Surrogate-model predictions

At the ML-estimated r2SCAN+rVV10 level, the Pm-3m CoAl(110)/P6/mmm ScB2(10-11) interface shows a work of separation of 3.58 J/m². At the ML-estimated r2SCAN+rVV10 level, the Pca2_1 ZrO2(110)/I4_1/a CaZnF4(112) interface shows a work of separation of 1.4 J/m². According to ML-estimated r2SCAN+rVV10, the P4/nmm LaOF(101)/Fm-3m Mg2Sn(111) interface has a work of separation of 0.9 J/m². According to ML-estimated r2SCAN+rVV10, R-3m Y2C(0001) on P4/mmm FeNi(001) has a work of separation of 2.99 J/m². According to ML-estimated r2SCAN+rVV10, the Pm-3m TbHg(110)/Cmcm TiSi2(010) interface has a work of separation of 2.81 J/m². According to ML-estimated r2SCAN+rVV10, the I4/mmm In(110)/Pn-3m Ag2O(100) interface (remark: this method failed a lab check: work of separation) has a work of separation of 1.97 J/m². At the ML-estimated r2SCAN+rVV10 level, the Pm-3m LuMg(110)/I-42d ZnSnSb2(110) interface (remark: this method failed a lab check: work of separation) shows a work of separation of 1.85 J/m². At the ML-estimated r2SCAN+rVV10 level, the I4_1md NbAs(103)/Pm-3m TmMg(110) interface shows a work of separation of 2.67 J/m². According to ML-estimated r2SCAN+rVV10, the Fm-3m YSe(100)/I4_122 CdAs2(100) interface (remark: this method failed a lab check: work of separation) has a work of separation of 1.2 J/m². At the ML-estimated r2SCAN+rVV10 level, the Pa-3 CuS2(100)/Fm-3m Rh(100) interface shows a work of separation of 2.77 J/m². At the ML-estimated r2SCAN+rVV10 level, P63/mmc Nb2AlC(0001) on R-3m GeSb2Te4(0001) (remark: this method failed a lab check: work of separation) shows a work of separation of 2.42 J/m². According to ML-estimated r2SCAN+rVV10, the Pm-3m ThRh3(100)/Im-3m Fe(100) interface has a work of separation of 5.52 J/m². At the ML-estimated r2SCAN+rVV10 level, the Fm-3m Ag(100)/Cmcm TaB(010) interface shows a work of separation of 3.07 J/m². According to ML-estimated r2SCAN+rVV10, the Immm Ti3B4(001)/P6/mmm YCu5(10-10) interface has a work of separation of 3.33 J/m². At the ML-estimated r2SCAN+rVV10 level, the Fm-3m VH2(110)/Fm-3m InTe(110) interface shows a work of separation of 1.26 J/m². According to ML-estimated r2SCAN+rVV10, the P6_3/mmc Ti2AlC(0001)/R-3 ZnTiO3(0001) interface (remark: this method failed a lab check: work of separation) has a work of separation of 3.64 J/m². At the ML-estimated r2SCAN+rVV10 level, the Im-3m Nb(100)/Pm-3m TbZn(111) interface shows a work of separation of 3.12 J/m². According to ML-estimated r2SCAN+rVV10, the Fd-3m C(111)/R-3 YI3(0001) interface has a work of separation of 0.26 J/m². At the ML-estimated r2SCAN+rVV10 level, the P6_3/mmc Nb2AlC(0001)/Pbcm TlF(100) interface (remark: this method failed a lab check: work of separation) shows a work of separation of 1.15 J/m². At the ML-estimated r2SCAN+rVV10 level, the Pm-3n Mo3Ge(100)/Fd-3m LaRu2(100) interface shows a work of separation of 4.2 J/m². According to ML-estimated r2SCAN+rVV10, the Pm-3m K3AuO(100)/Pnna GeAsSe(001) interface has a work of separation of 0.47 J/m². According to ML-estimated r2SCAN+rVV10, the C2/m TaSb2(001)/Fm-3m Al(111) interface has a work of separation of 2.58 J/m². According to ML-estimated r2SCAN+rVV10, the Pm-3n V3Ge(110)/R-3m PdCoO2(0001) interface has a work of separation of 5.66 J/m². According to ML-estimated r2SCAN+rVV10, the Fm-3m Cu(110)/Fm-3m PbS(100) interface (remark: this method failed a lab check: work of separation) has a work of separation of 1.43 J/m².